Estimates for ideal, clean interfaces

orthorhombic barium titanate (010) with a thallium hexachloroplatinate (110) overlayer / surrogate r2SCAN+rVV10 / work of separation per unit area: 0.4 J m-2
scandium tantalate (110) with a thorium(100) overlayer / surrogate r2SCAN+rVV10 (remark: this method failed a lab check: work of separation) / work of separation per unit area: 1.36 J m-2
Cu2HgGeS4(110) with a silver gallium sulfide (110) overlayer / surrogate r2SCAN+rVV10 / work of separation per unit area: 0.87 J m-2
titanium monoboride (001) with a niobium monoxide (100) overlayer / surrogate r2SCAN+rVV10 / work of separation per unit area: 5.87 J m-2
barium oxide (100) with a TmIn3(100) overlayer / surrogate r2SCAN+rVV10 (remark: this method failed a lab check: work of separation) / work of separation per unit area: 0.84 J m-2
magnesium tantalate (100) with a lead bromide (100) overlayer / surrogate r2SCAN+rVV10 / work of separation per unit area: 0.51 J m-2
iridium triarsenide (110) with a chromium aluminum carbide (10-10) overlayer / surrogate r2SCAN+rVV10 (remark: this method failed a lab check: work of separation) / work of separation per unit area: 2.03 J m-2
Pbam Ru5Si3(010) on R-3c LaAlO3(01-12) / surrogate r2SCAN+rVV10 (remark: this method failed a lab check: work of separation) / work of separation per unit area: 1.49 J m-2
P21/m TaSe3(10-1) on Pnma PtSi(100) / surrogate r2SCAN+rVV10 / work of separation per unit area: 0.68 J m-2
antimony trisulfide (100) with a silver gallium telluride (101) overlayer / surrogate r2SCAN+rVV10 / work of separation per unit area: 0.22 J m-2
gadolinium scandate (110) with a La4Ti3O12(0001) overlayer / surrogate r2SCAN+rVV10 / work of separation per unit area: 2.02 J m-2
lithium triborate (100) with a niobium(110) overlayer / surrogate r2SCAN+rVV10 (remark: this method failed a lab check: work of separation) / work of separation per unit area: 1.09 J m-2
dimolybdenum boride (101)/CuZn(110) interface / surrogate r2SCAN+rVV10 (remark: this method has passed no lab check, and failed one on pairs that react) / interface separation energy: 3.5 J m-2
yttrium tetraboride (001) with a Nb3B4(001) overlayer / surrogate r2SCAN+rVV10 / work of separation per unit area: 4.98 J m-2
ScNiSb(110) with a SrBiO3(10-1) overlayer / surrogate r2SCAN+rVV10 / work of separation per unit area: 3.11 J m-2
Rh(111) on Ta-ended TaB2(0001) (aluminium diboride structure) / surrogate r2SCAN+rVV10 (remark: this method has passed no lab check, and failed one on pairs that react) / interface separation energy: 6.21 J m-2
I4/mmm BaO2(110) on I-42d AgGaSe2(110) / surrogate r2SCAN+rVV10 / work of separation per unit area: 0.39 J m-2
P63/mmc Mo2GaC(0001) on F-43m GaAs(111)B / surrogate r2SCAN+rVV10 (remark: this method failed a lab check: work of separation) / work of separation per unit area: 3.52 J m-2
dimolybdenum nitride (001) with a vanadium(100) overlayer / surrogate r2SCAN+rVV10 / work of separation per unit area: 6.16 J m-2
Cu3Sn(001) with a Nb3B2(111) overlayer / surrogate r2SCAN+rVV10 / work of separation per unit area: 3.41 J m-2
nickel monosilicide (111)/magnesium(0001) interface / surrogate r2SCAN+rVV10 (remark: this method has passed no lab check, and failed one on pairs that react) / interface separation energy: 2.29 J m-2
YNi2(111) with a pentavanadium trisilicide (110) overlayer / surrogate r2SCAN+rVV10 / work of separation per unit area: 3.58 J m-2
Pnma Pd3B(110) on Fm-3m LaP(100) / surrogate r2SCAN+rVV10 (remark: this method failed a lab check: work of separation) / work of separation per unit area: 2.08 J m-2
Cr3C(011) with a nickel germanide (101) overlayer / surrogate r2SCAN+rVV10 / work of separation per unit area: 3.88 J m-2
AuSn(10-10) with a terbium monotelluride (100) overlayer / surrogate r2SCAN+rVV10 / work of separation per unit area: 1.08 J m-2
GeAsSe(001) with a PdGa(110) overlayer / surrogate r2SCAN+rVV10 (remark: this method failed a lab check: work of separation) / work of separation per unit area: 0.88 J m-2
Imm2 Cu2SnTe3(010) on I4/mmm TaNi2(112) / surrogate r2SCAN+rVV10 / work of separation per unit area: 2.39 J m-2
P6/mmm ZrB2(0001) on P-6m2 ZrTe(10-11) / surrogate r2SCAN+rVV10 / work of separation per unit area: 3.82 J m-2
Pnnm CrB4(100) on Fd-3m SrPd2(100) / surrogate r2SCAN+rVV10 / work of separation per unit area: 3.37 J m-2
pentatantalum trisilicide (101) with a Hf3Si2(110) overlayer / surrogate r2SCAN+rVV10 / work of separation per unit area: 4.54 J m-2
cubic cadmium selenide (110) with a dysprosium chloride (001) overlayer / surrogate r2SCAN+rVV10 / work of separation per unit area: 0.16 J m-2
TlAgTe(001) with a Mn2Au(110) overlayer / surrogate r2SCAN+rVV10 (remark: this method failed a lab check: work of separation) / work of separation per unit area: 1.36 J m-2